Surrogate-model predictions

Q: What does ML-estimated r2SCAN+rVV10 give for a cubic Cu3TaS4(100)/cubic LiBr(100) junction?
A: The ideal work of separation (W_sep) is 0.65 J/m^2.

Task: estimate the ML-estimated r2SCAN+rVV10 result for Fm-3m LiH(100) on Fm-3m CaF2(111).
Answer: ideal work of separation (W_sep) 0.37 J/m^2

Task: estimate the ML-estimated r2SCAN+rVV10 result for a trigonal Ag2F(10-10)/tetragonal InGaSb2(100) [zincblende (110)] junction (remark: this method failed a lab check: work of separation).
Answer: ideal work of separation (W_sep) 0.97 J/m^2

Q: What does ML-estimated r2SCAN+rVV10 give for a tetragonal LiOH(001)/rhombohedral RbLaO2(10-14) junction?
A: The ideal work of separation (W_sep) is 0.57 J/m^2.

Task: estimate the ML-estimated r2SCAN+rVV10 result for an orthorhombic YGe(111)/hexagonal Ru(0001) junction.
Answer: ideal work of separation (W_sep) 3.39 J/m^2

Task: estimate the ML-estimated r2SCAN+rVV10 result for an oP10-CrB4(001)/tetragonal ZnF2(101) junction (remark: this method failed a lab check: work of separation).
Answer: ideal work of separation (W_sep) 1.58 J/m^2

Q: What does ML-estimated r2SCAN+rVV10 give for a monoclinic TaAs2(20-1)/hexagonal VB2(10-12) junction?
A: The ideal work of separation (W_sep) is 2.98 J/m^2.

Q: What does ML-estimated r2SCAN+rVV10 give for a rhombohedral MgPSe3(0001)/orthorhombic Ca3GeO(110) junction?
A: The ideal work of separation (W_sep) is 1.27 J/m^2.

Q: What does ML-estimated r2SCAN+rVV10 give for a cubic AgBr(100)/rhombohedral Sr2NBr(0001) junction?
A: The ideal work of separation (W_sep) is 0.58 J/m^2.

Task: estimate the ML-estimated r2SCAN+rVV10 result for P6/mmm ThIr5(10-10) on C2/m NbAs2(20-1).
Answer: ideal work of separation (W_sep) 3.28 J/m^2

Q: What does ML-estimated r2SCAN+rVV10 give for Cmcm ScGe2(021) on I41/amd ScPO4(110) (remark: this method failed a lab check: work of separation)?
A: The ideal work of separation (W_sep) is 0.65 J/m^2.

Q: What does ML-estimated r2SCAN+rVV10 give for a monoclinic CuAl(11-2)/cubic TiPtSn(110) junction (remark: this method failed a lab check: work of separation)?
A: The ideal work of separation (W_sep) is 2.84 J/m^2.

Q: What does ML-estimated r2SCAN+rVV10 give for an orthorhombic YGe(111)/hexagonal CuAlO2(10-10) junction (remark: this method failed a lab check: work of separation)?
A: The ideal work of separation (W_sep) is 1.29 J/m^2.

Task: estimate the ML-estimated r2SCAN+rVV10 result for a hexagonal Cr2AlC(0001)/tetragonal Mo5Si3(101) junction.
Answer: ideal work of separation (W_sep) 5.35 J/m^2

Q: What does ML-estimated r2SCAN+rVV10 give for P63/mmc Mg(0001) on P-6m2 ZrTe(10-11)?
A: The ideal work of separation (W_sep) is 1.44 J/m^2.

Task: estimate the ML-estimated r2SCAN+rVV10 result for Fd-3m PrMg2(111) on Fm-3m Pd(110).
Answer: ideal work of separation (W_sep) 4.21 J/m^2

Q: What does ML-estimated r2SCAN+rVV10 give for a cubic Li2S(110)/monoclinic LaTaO4(100) junction?
A: The ideal work of separation (W_sep) is 1.31 J/m^2.

Task: estimate the ML-estimated r2SCAN+rVV10 result for Ca(001) on a MnP-type PdSi(111) substrate (remark: this method has passed no lab check, and failed one on pairs that react).
Answer: separation work 2.25 J/m^2

Q: What does ML-estimated r2SCAN+rVV10 give for an α-Al(100)/cubic Yb(100) junction?
A: The ideal work of separation (W_sep) is 1.97 J/m^2.

Task: estimate the ML-estimated r2SCAN+rVV10 result for a face-centered cubic Pd(100)/cubic TbHg(100) junction.
Answer: ideal work of separation (W_sep) 4.42 J/m^2

Task: estimate the ML-estimated r2SCAN+rVV10 result for an antifluorite Rh2P(110)/orthorhombic Ca3GeO(121) junction (remark: this method failed a lab check: work of separation).
Answer: ideal work of separation (W_sep) 1.94 J/m^2

Task: estimate the ML-estimated r2SCAN+rVV10 result for an orthorhombic KO(010)/tetragonal Pr2O2Te(101) junction.
Answer: ideal work of separation (W_sep) 0.87 J/m^2

Q: What does ML-estimated r2SCAN+rVV10 give for a rhombohedral PdCoO2(0001)/rhombohedral Ga3PO7(11-20) junction (remark: this method failed a lab check: work of separation)?
A: The ideal work of separation (W_sep) is 2.73 J/m^2.

Q: What does ML-estimated r2SCAN+rVV10 give for a cubic MgAg(110)/rhombohedral B13C2(01-12) junction?
A: The ideal work of separation (W_sep) is 2.69 J/m^2.

Q: What does ML-estimated r2SCAN+rVV10 give for an AlB2-type ThNi2(10-10)/FeB-type TiB(210) junction?
A: The ideal work of separation (W_sep) is 4.66 J/m^2.

Q: What does ML-estimated r2SCAN+rVV10 give for a NaCl-type NdTe(100)/cubic ZrN(100) junction?
A: The ideal work of separation (W_sep) is 1.21 J/m^2.

Q: What does ML-estimated r2SCAN+rVV10 give for Nb(110) on a TaN-terminated TaN(11−21) (ε-TaN type) substrate (remark: this method has passed no lab check, and failed one on pairs that react)?
A: The separation work is 3.94 J/m^2.

Task: estimate the ML-estimated r2SCAN+rVV10 result for Hf(0001) on ZrO2(−111) (baddeleyite structure) (remark: this method failed a lab check: a work of adhesion's change between two substrates).
Answer: separation work 2.43 J/m^2

Task: estimate the ML-estimated r2SCAN+rVV10 result for a tetragonal Nb3Si2(110)/zircon-type CaCrO4(101) junction (remark: this method failed a lab check: work of separation).
Answer: ideal work of separation (W_sep) 2.83 J/m^2

Q: What does ML-estimated r2SCAN+rVV10 give for Fm-3m CdO(100) on P41212 SiO2(100)?
A: The ideal work of separation (W_sep) is 2.02 J/m^2.

Q: What does ML-estimated r2SCAN+rVV10 give for a trigonal PtSe2(0001)/trigonal TiSe2(0001) junction?
A: The ideal work of separation (W_sep) is 0.42 J/m^2.

Task: estimate the ML-estimated r2SCAN+rVV10 result for a tetragonal NbAs(001)/orthorhombic Zr2Se(110) junction.
Answer: ideal work of separation (W_sep) 3.91 J/m^2